{"formula": "Ga7SbSi8O28", "sg": "P1", "case": "(211) surface", "xc": "ML-r2SCAN", "specific surface energy [J m-2]": 0.96}